formula, symmetry, system, theory, energy to exchange two nearby atoms [eV]
ScP2, Pnma, "Sc_P + P_Sc antisite pair, charge: 0", ML-r2SCAN meta-GGA, 3.17
Pt2Ga, Pnma, "Ga and Pt on each other's sites, charge: 0", ML-r2SCAN meta-GGA, 1.45
GaAgCu2Mg2Y2, P-4m2, "Cu_Ga + Ga_Cu antisite pair, charge: 0", ML-r2SCAN meta-GGA, 0.14
CrDyO4 zircon, -, "Cr_Dy + Dy_Cr antisite pair, charge: 0", ML-r2SCAN meta-GGA, 4.58
Tl2MgCs4Sb5, P2_1/c, "Mg_Sb + Sb_Mg antisite pair, charge: 0", ML-r2SCAN meta-GGA, 1.29
InFeScSm, F-43m, "Fe_In + In_Fe antisite pair, charge: 0", ML-r2SCAN meta-GGA, 0.51
Hg2Ag2Be2S3O4, R3m, "Hg_Be + Be_Hg antisite pair, charge: 0", ML-r2SCAN meta-GGA, 1.29
Ru17Os17AlSO, P-1, "Ru_O + O_Ru antisite pair, charge: 0", ML-r2SCAN meta-GGA, 0.56
ordered W0.5Mo0.5S2, Pm, "Mo_W + W_Mo antisite pair, charge: 0", ML-r2SCAN+rVV10, -0.06
Ti2Ge, P-62m, "Ge_Ti + Ti_Ge antisite pair, charge: 0", ML-r2SCAN meta-GGA, 3.72
BaTiB2O6, P6_3, "Ba_B + B_Ba antisite pair, charge: 0", ML-r2SCAN+rVV10, 5.76
GaAuAc, Pnma, "Au_Ga + Ga_Au antisite pair, charge: 0", ML-r2SCAN meta-GGA, 0.09
CuPO3, R-3, "Cu and P on each other's sites, charge: 0", ML-r2SCAN meta-GGA, 4.55
NbTh2AcO8, I-42m, "Nb_Th + Th_Nb antisite pair, charge: 0", ML-r2SCAN meta-GGA, 2.63
Tl3Cs2I5O5, P1, "I_O + O_I antisite pair, charge: 0", ML-r2SCAN meta-GGA, 2.27
Ca2Sb, I4/mmm, "Sb_Ca + Ca_Sb antisite pair, charge: 0", ML-r2SCAN+rVV10, 4.47
Y2CuF8, C2/m, "Cu_Y + Y_Cu antisite pair, charge: 0", ML-r2SCAN meta-GGA, 1.69
Zn2GeO4, I-42d, "Ge_Zn + Zn_Ge antisite pair, charge: 0", ML-r2SCAN meta-GGA, 2.17
La2OSeF2, P6_3/m, "F_O + O_F antisite pair, charge: 0", ML-r2SCAN meta-GGA, 0.80
MgNbSr3O7, I4mm, "Nb_Mg + Mg_Nb antisite pair, charge: 0", ML-r2SCAN+U, 0.68
Sm4N2Se3, C2/m, "N and Se on each other's sites, charge: 0", ML-r2SCAN meta-GGA, 2.15
Li4B3C5, P6_3/mmc, "B_C + C_B antisite pair, charge: 0", ML-r2SCAN meta-GGA, 0.29
NiSrGe, P6_3/mmc, "Ge_Ni + Ni_Ge antisite pair, charge: 0", ML-r2SCAN meta-GGA, 1.58
Ca2NaN, P-3m1, "Ca_Na + Na_Ca antisite pair, charge: 0", ML-r2SCAN meta-GGA, 0.74
GaLa3, P6_3/mmc, "Ga_La + La_Ga antisite pair, charge: 0", ML-r2SCAN meta-GGA, 1.44
YGa8As8Pd7, Pnma, "Pd_Ga + Ga_Pd antisite pair, charge: 0", ML-r2SCAN meta-GGA, 1.23
NiFe, P4/mmm, "Fe_Ni + Ni_Fe antisite pair, charge: 0", ML-r2SCAN meta-GGA, 0.52
K3Nb2V6SbO24, Pmma, "K and Sb on each other's sites, charge: 0", ML-r2SCAN meta-GGA, 4.35
Zn4RhCo, P4/mmm, "Co_Rh + Rh_Co antisite pair, charge: 0", ML-r2SCAN meta-GGA, -0.09
Sr3BSb3, Cmce, "B_Sr + Sr_B antisite pair, charge: 0", ML-r2SCAN+rVV10, 5.06
Ir3RuSe8, Immm, "Ir_Ru + Ru_Ir antisite pair, charge: 0", ML-r2SCAN meta-GGA, 0.02
Ca3GeO, Imma, "Ca_Ge + Ge_Ca antisite pair, charge: 0", ML-r2SCAN meta-GGA, 8.33